A fitted model's guesses for materials that may not exist.

[ML-DFT (r2SCAN)] Na2 O6 Pb1 Rh2 (space group C2/m) (remark: without LO-TO splitting): highest-frequency Γ mode without LO–TO splitting = 533 cm-1
[ML-r2SCAN+U] ZnFe5Mo3F24 (space group C2/m) (remark: without LO-TO splitting): highest-frequency Γ mode without LO–TO splitting = 623 cm-1
[ML-hybrid DFT (HSE06)] Cu1 Ge1 Lu2 O6 (space group P21/c) (remark: without LO-TO splitting): highest-frequency Γ mode without LO–TO splitting = 697 cm-1
[ML-DFT (r2SCAN)] Hf2TiS6 (space group P-1) (remark: without LO-TO splitting): highest-frequency Γ mode without LO–TO splitting = 361 cm-1
[ML-DFT (r2SCAN)] H7 O12 P2 Sc1 Ti1 (space group C2/m) (remark: without LO-TO splitting): highest-frequency Γ mode without LO–TO splitting = 3730 cm-1
[ML-DFT (r2SCAN)] Be2 C1 O7 Tm2 (space group P-421m) (remark: without LO-TO splitting): highest-frequency Γ mode without LO–TO splitting = 1437 cm-1
[ML-DFT (r2SCAN)] As2 S8 Sn1 Ti1 (space group C2/m) (remark: without LO-TO splitting): highest-frequency Γ mode without LO–TO splitting = 417 cm-1
[ML-DFT (r2SCAN)] AuSn2As3 (space group Cc) (remark: without LO-TO splitting): highest-frequency Γ mode without LO–TO splitting = 224 cm-1
[ML-r2SCAN+rVV10] Fr3 I1 O3 Te1 (space group P3) (remark: without LO-TO splitting): highest-frequency Γ mode without LO–TO splitting = 758 cm-1
[ML-DFT (r2SCAN)] Bi2 Br6 Ce1 Cs2 O21 (space group P21/c) (remark: without LO-TO splitting): highest-frequency Γ mode without LO–TO splitting = 871 cm-1
[ML-DFT (r2SCAN)] InPO4 (indium(III) phosphate) (space group Cmcm) (remark: without LO-TO splitting): highest-frequency Γ mode without LO–TO splitting = 1159 cm-1
[ML-DFT (r2SCAN)] Bi1 Gd3 H8 O8 Y4 (space group P-1) (remark: without LO-TO splitting): highest-frequency Γ mode without LO–TO splitting = 1533 cm-1